Predictions of a model fitted to DFT for real and hypothetical materials:

When RbLiThF6 (space group P-3) is calculated with ML-r2SCAN with spin–orbit coupling, the spin-splitting parameter α of the valence band is 0.0000 eV Å.
When TiGe7O16 (space group P2/m, monoclinic) is calculated with ML-DFT (r2SCAN), the phonon free energy at 100 K is 81.7 meV per atom.